Estimated by a model fitted to DFT

Task: estimate the surrogate HSE result for an Al–Co defect pair (Al(Ga)–Co(i)) in monoclinic InGaZnO4 (space group P2/m) (long-range-ordered alloy) (remark: shallow levels aren't counted).
Answer: transition level below conduction band (+2/+1) 1.04 eV

Q: What does ML-predicted HSE give for an As–C defect pair (As(Zr)–C(O)) in monoclinic ordered Hf0.5Zr0.5O2 (space group Pc) (long-range-ordered alloy) (remark: shallow levels aren't counted)?
A: The transition level below conduction band (-3/-5) is 0.44 eV.

Task: estimate the estimated HSE result for a B–Y defect pair (B(Ca)–Y(Ca)) in fluorite CaF2 (remark: shallow levels aren't counted).
Answer: transition level below conduction band (-1/-2) 0.64 eV

Task: estimate the ML-predicted HSE result for a C–F defect pair (C(Hf)–F(i)) in monoclinic HfO2 (remark: shallow levels aren't counted).
Answer: transition level below conduction band (-1/-3) 1.21 eV